{"compound": "SrF2Zn3", "space_group": "Cmcm", "method": "ML-r²SCAN", "plasma frequency [eV]": 3.48}
{"compound": "Zr5VAu2", "space_group": "P-4m2", "method": "ML-r²SCAN", "plasma frequency [eV]": 2.10}
{"compound": "LaNiSi₃", "space_group": "Cmmm", "method": "ML-r²SCAN", "plasma frequency [eV]": 3.79}
{"compound": "CaPd₆Ni₆", "space_group": "I4/mcm", "method": "ML-r²SCAN", "plasma frequency [eV]": 3.94}
{"compound": "Ti₄AuSiC₂", "space_group": "P-6m2", "method": "ML-r²SCAN", "plasma frequency [eV]": 3.43}
{"compound": "Sc₂BeP", "space_group": "Amm2", "method": "ML-r²SCAN", "plasma frequency [eV]": 3.30}
{"compound": "Y2RhGa8", "space_group": "P4/mmm", "method": "ML-r²SCAN", "plasma frequency [eV]": 5.19}
{"compound": "ordered Fe₂Ge₀.₅Si₀.₅", "space_group": "P-6m2", "method": "ML-r²SCAN", "plasma frequency [eV]": 4.34}
{"compound": "NdRu₂Ge₂", "space_group": "I4/mmm", "method": "ML-r²SCAN", "plasma frequency [eV]": 4.41}
{"compound": "Ni₄BeSi₇", "space_group": "P-43m", "method": "ML-r²SCAN", "plasma frequency [eV]": 5.61}
{"compound": "Mg₂In₈Sn", "space_group": "P4/mmm", "method": "ML-r²SCAN", "plasma frequency [eV]": 7.09}
{"compound": "Ba₃LaAl₉Au₃", "space_group": "I-43m", "method": "ML-r²SCAN", "plasma frequency [eV]": 2.51}
{"compound": "La₈Yb₂Y₁₄Mg₈C₇N", "space_group": "Pmmn", "method": "ML-r²SCAN", "plasma frequency [eV]": 1.37}
{"compound": "Ti₅Fe₄Ga", "space_group": "P4/mmm", "method": "ML-r²SCAN, from the Fermi surface", "mean plasma frequency [eV]": 3.37}
{"compound": "Ti₁₈Al₂BTe₆", "space_group": "Cmc2₁", "method": "ML-r²SCAN+rVV10, from the Fermi surface", "mean plasma frequency [eV]": 1.43}
{"compound": "Ba₂Au₃Zn₄Al", "space_group": "P-4m2", "method": "ML-r²SCAN", "plasma frequency [eV]": 4.11}